Calculated results with some random noise added

Calculations on He in interstitial configuration [0] in YOF (rhombohedral) with approximate r2SCAN yield a migration barrier (within the (0 0 1) plane) of 1.98 eV.
Calculations on B_Ga–V_Ga pair [-3] in GaP (space group F-43m) (zinc-blende) with approximate r2SCAN (remark: The lowest form's or the saddle's largest moves, in the smaller cell and then in HSE06, add up to over 0.8 Å, so HSE06's value is less sure) yield a migration enthalpy (in all three dimensions) of 3.04 eV.
With approximate HSE06, we obtain for the 0 state of the Co interstitial in AlN (wurtzite, unpaired electrons: 1) (remark: The lowest form's or the saddle's largest moves, in the smaller cell and then in HSE06, add up to over 0.8 Å, so HSE06's value is less sure) a migration barrier (within the (0 0 1) plane) of 0.62 eV.
Calculations on Ti_Mg bound to a nearest-neighbour Mg vacancy with charge 0 in rock-salt MgO with approximate r2SCAN yield a kinetic barrier to long-range diffusion (in all three dimensions) of 3.17 eV.
With approximate r2SCAN, we obtain for vanadium diffusing interstitially in rutile SnO₂ (space group P4₂/mnm) (triply positive, unpaired electrons: 2) a [0 0 1] migration barrier of 1.26 eV.
With approximate r2SCAN, we obtain for Zr migration by the vacancy mechanism in Ga2O3 (space group C2/m) (β-phase, on Ga's site, paired with a vacancy of Ga, charge -2) (remark: r2SCAN's barrier changed by -0.36 eV from the smaller supercell to the larger, so it may not be converged in the cell's size) an activation energy for migration (along [0 1 0]) of 2.27 eV.
Calculations on interstitially diffusing P [+5] in TiO2 (anatase) with approximate r2SCAN yield a migration enthalpy (in all three dimensions) of 2.56 eV.
With approximate r2SCAN, we obtain for vacancy-assisted N on As sites (with V_As) with charge +1 in GaAs (space group F-43m) (zinc-blende) an activation energy for migration (in all three dimensions) of 2.9 eV.
With approximate HSE06, we obtain for vacancy-mediated Ca diffusion in Al2O3 (space group C2/m) (θ-phase, on Al's site, paired with a vacancy of Al, charge -4) (remark: r2SCAN's barrier changed by +0.33 eV from the smaller supercell to the larger, so it may not be converged in the cell's size) an activation energy for migration (along [0 1 0]) of 2.94 eV.
With approximate HSE06, we obtain for Cd_Zn + V_Zn complex carrying total charge -2 in ZnSe (zinc-blende) a hopping barrier for long-range diffusion (in all three dimensions) of 1.31 eV.
With approximate r2SCAN, we obtain for interstitial Ti diffusion in BAs (space group F-43m) (zinc-blende, charge 0, unpaired electrons: 2) an energy barrier for diffusion (excluding formation) (in all three dimensions) of 3 eV.
Calculations on migration of interstitial B in SiC (space group P63mc) (4H, charge +1) with approximate r2SCAN yield a migration barrier (within the (0 0 1) plane) of 0.65 eV.
With approximate HSE06, we obtain for the F_O-V_O pair in charge state +1 in HfO2 (space group P21/c) (monoclinic) a migration barrier (within the (1 0 0) plane) of 2.79 eV.
Calculations on migration of interstitial O in Ni (space group Fm-3m) (fcc) with approximate r2SCAN yield a migration enthalpy (in all three dimensions) of 0.92 eV.
With approximate r2SCAN, we obtain for interstitial Ta diffusion in HfZrO4 (space group Pc) (ordered ferroelectric, charge +5) (remark: The r2SCAN search in the smaller supercell gave a path whose top lies 0.3 eV above this path's highest saddle in that same cell; r2SCAN's barrier changed by -0.65 eV from the smaller supercell to the larger, so it may not be converged in the cell's size) a kinetic barrier to long-range diffusion (along [1 0 -1]) of 2.48 eV.
With approximate r2SCAN, we obtain for interstitially diffusing Ni with charge +1 in InGaAs2 (space group P-4m2) (ordered zinc-blende, unpaired electrons: 1) (remark: The search reached its limit of time before it had tried every likely hop, so a lower path is likelier than usual) a diffusion barrier (within the (0 0 1) plane) of 0.57 eV.
Calculations on interstitial Zr atoms in the +2 charge state in YF3 (space group Pnma) (orthorhombic, unpaired electrons: 2) with approximate HSE06 (remark: If the spin changes on the way, to 0 unpaired electrons, the barrier in r2SCAN could be as low as 1.15 eV, or lower if opposite spins part; If the spin changes on the way, to 0 unpaired electrons, the barrier in HSE06 could be as low as 1.09 eV, or lower if opposite spins part) yield an activation energy for migration (along [0 1 0]) of 1.66 eV.
Calculations on Cu on interstitial sites in charge state +1 in SiGe (space group F-43m) (ordered zinc-blende) with approximate HSE06 (remark: The lowest form's or the saddle's largest moves, in the smaller cell and then in HSE06, add up to over 0.8 Å, so HSE06's value is less sure) yield an activation energy for migration (in all three dimensions) of 0.25 eV.
Calculations on vacancy-mediated titanium diffusion in Nb (space group Im-3m) (bcc, on Nb's site, paired with a vacancy of Nb) with approximate r2SCAN yield a hopping barrier for long-range diffusion (in all three dimensions) of 0.31 eV.
Calculations on In_Ti bound to a nearest-neighbour Ti vacancy in TiN (space group Fm-3m) (rock-salt) with approximate r2SCAN yield a rate-limiting migration barrier (in all three dimensions) of 3.53 eV.
With approximate HSE06, we obtain for vacancy-assisted F on O sites (with V_O) with charge +1 in bixbyite Sc2O3 (remark: At the highest saddle the closed shell isn't the lowest electronic state) a migration energy (in all three dimensions) of 2.45 eV.
With approximate HSE06, we obtain for the Zn interstitial carrying total charge 0 in AlAs (space group F-43m) (zinc-blende) a kinetic barrier to long-range diffusion (in all three dimensions) of 0.73 eV.
Calculations on H_int [-1] in wurtzite BeO with approximate r2SCAN yield a migration enthalpy (within the (0 0 1) plane) of 1.37 eV.
Calculations on the Ni_Mo-V_Mo pair in Mo (space group Im-3m) (bcc) with approximate r2SCAN yield an activation energy for migration (in all three dimensions) of 1.27 eV.
With approximate r2SCAN, we obtain for Au in interstitial configuration in the +1 charge state in bulk hexagonal BN a migration enthalpy (within the (0 0 1) plane) of 0.86 eV.
Calculations on interstitial C diffusion in GeO2 (space group P42/mnm) (rutile, charge +4) with approximate r2SCAN yield a long-range migration barrier (along [0 0 1]) of 1.44 eV.
With approximate r2SCAN, we obtain for vacancy-mediated As diffusion in Si2N2O (space group Cmc21) (orthorhombic, on N's site, paired with a vacancy of N, charge +1) (remark: The program warned of excitonic_instability at the lowest form or on the highest hop, so an electronic state may not be the lowest; At the highest saddle the closed shell isn't the lowest electronic state) an energy barrier for diffusion (excluding formation) (along [0 0 1]) of 4.52 eV.
Calculations on copper migration by the interstitial mechanism in LiTaO3 (space group R3c) (rhombohedral, charge +2, unpaired electrons: 1) with approximate r2SCAN yield an activation energy for migration (within the (0 0 1) plane) of 1.15 eV.
Calculations on vacancy-mediated Mg_Al (V_Al partner) in fcc Al with approximate r2SCAN yield a migration enthalpy (in all three dimensions) of 0.89 eV.
Calculations on Cr migration by the interstitial mechanism in SrTiO3 (space group I4/mcm) (tetragonal, charge +2, unpaired electrons: 4) with approximate r2SCAN (remark: The search reached its limit of time before it had tried every likely hop, so a lower path is likelier than usual; The lowest form's or the saddle's largest moves, in the smaller cell and then in HSE06, add up to over 0.8 Å, so HSE06's value is less sure) yield a migration barrier (in all three dimensions) of 1.76 eV.
Calculations on Mn on the Ta site paired with a Ta vacancy in bcc Ta with approximate r2SCAN yield a migration energy (in all three dimensions) of 0.78 eV.
With approximate HSE06, we obtain for the +2 state of the interstitial Ca atom in La2O3 (space group P-3m1) (hexagonal) a hopping barrier for long-range diffusion (within the (0 0 1) plane) of 1.14 eV.